Estimates from a network trained on simulations

When GaAs0.375Sb0.625/Hg0.5Zn0.5Se on InSb(001) is calculated with ML-HSE06+SOC (remark: this method failed a lab check), the band offset VBM(GaAs<sub>0.375</sub>Sb<sub>0.625</sub>) − VBM(Hg<sub>0.5</sub>Zn<sub>0.5</sub>Se) is 0.66 eV.
We ran ML-HSE06+SOC on InP/AlAs on InP(001) (remark: this method failed a lab check) and found that its band offset VBM(InP) − VBM(AlAs) is -0.07 eV.
We ran ML-HSE06+SOC on the interface of ZnS with Al<sub>0.5</sub>Ga<sub>0.5</sub>As<sub>0.8125</sub>P<sub>0.1875</sub> on In<sub>0.0625</sub>Al<sub>0.9375</sub>P(001) (remark: this method failed a lab check) and found that its band offset VBM(ZnS) − VBM(Al<sub>0.5</sub>Ga<sub>0.5</sub>As<sub>0.8125</sub>P<sub>0.1875</sub>) is -1.37 eV.
We ran ML-HSE06+SOC on the interface of GaAs<sub>0.3125</sub>Sb<sub>0.6875</sub> with Al<sub>0.875</sub>Ga<sub>0.125</sub>As<sub>0.375</sub>Sb<sub>0.625</sub> on InAs<sub>0.125</sub>P<sub>0.875</sub>(001) (remark: this method failed a lab check) and found that its band offset VBM(GaAs<sub>0.3125</sub>Sb<sub>0.6875</sub>) − VBM(Al<sub>0.875</sub>Ga<sub>0.125</sub>As<sub>0.375</sub>Sb<sub>0.625</sub>) is 0.45 eV.
When the interface of Al<sub>0.875</sub>Ga<sub>0.125</sub>As<sub>0.75</sub>Sb<sub>0.25</sub> with In<sub>0.625</sub>Ga<sub>0.375</sub>As<sub>0.8125</sub>P<sub>0.1875</sub> on GaAs(001) is calculated with ML-HSE06+SOC (remark: this method failed a lab check), the band offset VBM(Al<sub>0.875</sub>Ga<sub>0.125</sub>As<sub>0.75</sub>Sb<sub>0.25</sub>) − VBM(In<sub>0.625</sub>Ga<sub>0.375</sub>As<sub>0.8125</sub>P<sub>0.1875</sub>) is -0.13 eV.
When InAs0.375P0.625/Hg0.6875Zn0.3125S0.75Se0.25 on InP(001) is calculated with ML-HSE06+SOC (remark: this method failed a lab check), the band offset VBM(InAs<sub>0.375</sub>P<sub>0.625</sub>) − VBM(Hg<sub>0.6875</sub>Zn<sub>0.3125</sub>S<sub>0.75</sub>Se<sub>0.25</sub>) is 0.38 eV.
When Si0.78125Ge0.125Sn0.09375/Si0.78125Ge0.21875 on Ge(001) is calculated with ML-HSE06+SOC (remark: this method failed a lab check), the band offset VBM(Si<sub>0.78125</sub>Ge<sub>0.125</sub>Sn<sub>0.09375</sub>) − VBM(Si<sub>0.78125</sub>Ge<sub>0.21875</sub>) is 0.04 eV.
When Al0.5Ga0.5Sb/Zn0.25Cd0.125Mg0.625Se on InAs(110) is calculated with ML-HSE06+SOC (remark: this method failed a lab check), the band offset VBM(Al<sub>0.5</sub>Ga<sub>0.5</sub>Sb) − VBM(Zn<sub>0.25</sub>Cd<sub>0.125</sub>Mg<sub>0.625</sub>Se) is 1.93 eV.
We ran ML-HSE06+SOC on the interface of GaP with In<sub>0.0625</sub>Al<sub>0.9375</sub>P on Al<sub>0.125</sub>Ga<sub>0.875</sub>P(001) (remark: this method failed a lab check) and found that its band offset VBM(GaP) − VBM(In<sub>0.0625</sub>Al<sub>0.9375</sub>P) is 0.51 eV.
When the interface of Al<sub>0.6875</sub>Ga<sub>0.3125</sub>As<sub>0.6875</sub>P<sub>0.3125</sub> with Ge on GaAs(110) is calculated with ML-HSE06+SOC (remark: this method failed a lab check), the band offset VBM(Al<sub>0.6875</sub>Ga<sub>0.3125</sub>As<sub>0.6875</sub>P<sub>0.3125</sub>) − VBM(Ge) is -1.16 eV.
We ran ML-HSE06+SOC on the interface of Si<sub>0.28125</sub>Ge<sub>0.71875</sub> with Si<sub>0.53125</sub>Ge<sub>0.46875</sub> on Si<sub>0.75</sub>Ge<sub>0.25</sub>(001) (remark: this method failed a lab check) and found that its band offset VBM(Si<sub>0.28125</sub>Ge<sub>0.71875</sub>) − VBM(Si<sub>0.53125</sub>Ge<sub>0.46875</sub>) is 0.27 eV.
We ran ML-HSE06+SOC on the interface of Hg<sub>0.25</sub>Cd<sub>0.75</sub>Se with Al<sub>0.25</sub>Ga<sub>0.75</sub>As<sub>0.5</sub>Sb<sub>0.5</sub> on InP(110) (remark: this method failed a lab check) and found that its band offset VBM(Hg<sub>0.25</sub>Cd<sub>0.75</sub>Se) − VBM(Al<sub>0.25</sub>Ga<sub>0.75</sub>As<sub>0.5</sub>Sb<sub>0.5</sub>) is -0.76 eV.
We ran ML-HSE06+SOC on the interface of Al<sub>0.375</sub>Ga<sub>0.625</sub>Sb with InP on GaSb(001) (remark: this method failed a lab check) and found that its band offset VBM(Al<sub>0.375</sub>Ga<sub>0.625</sub>Sb) − VBM(InP) is 0.67 eV.
When the interface of In<sub>0.1875</sub>Al<sub>0.1875</sub>Ga<sub>0.625</sub>N with In<sub>0.0625</sub>Ga<sub>0.9375</sub>N on AlN(0001) is calculated with ML-HSE06+SOC (remark: this method failed a lab check), the band offset VBM(In<sub>0.1875</sub>Al<sub>0.1875</sub>Ga<sub>0.625</sub>N) − VBM(In<sub>0.0625</sub>Ga<sub>0.9375</sub>N) is 0.01 eV.
We ran ML-HSE06+SOC on the interface of Hg<sub>0.1875</sub>Zn<sub>0.8125</sub>S<sub>0.9375</sub>Se<sub>0.0625</sub> with Al<sub>0.625</sub>Ga<sub>0.375</sub>As on ZnSe(001) (remark: this method failed a lab check) and found that its band offset VBM(Hg<sub>0.1875</sub>Zn<sub>0.8125</sub>S<sub>0.9375</sub>Se<sub>0.0625</sub>) − VBM(Al<sub>0.625</sub>Ga<sub>0.375</sub>As) is -0.90 eV.
We ran ML-HSE06+SOC on In0.1875Ga0.8125As0.375P0.625/Al0.6875Ga0.3125As0.625P0.375 on GaAs(001) (remark: this method failed a lab check) and found that its band offset VBM(In<sub>0.1875</sub>Ga<sub>0.8125</sub>As<sub>0.375</sub>P<sub>0.625</sub>) − VBM(Al<sub>0.6875</sub>Ga<sub>0.3125</sub>As<sub>0.625</sub>P<sub>0.375</sub>) is 0.27 eV.